CdWN2 [P63/mmc, #194], antisite nitrogen on the tungsten sublattice by ML-HSE06 (remark: further charges may be stable) => E(0/1−) - E_VBM 0.19 eV
CdLaAsS [R3m, #160], substitutional ytterbium impurity at the lanthanum site by ML-r2SCAN+rVV10 with HSE06 band edges (remark: further charges may be stable) => E(0/1−) - E_VBM 0.21 eV
kieserite (MgSO4·H2O), substitutional lithium impurity at the magnesium site by ML-HSE06 (remark: further charges may be stable) => E(0/1−) - E_VBM 0.86 eV
CaSc2O4 [Pnma, #62], substitutional fluorine impurity at the oxygen site by ML-HSE06 (remark: further charges may be stable) => E(0/1−) - E_VBM 5.33 eV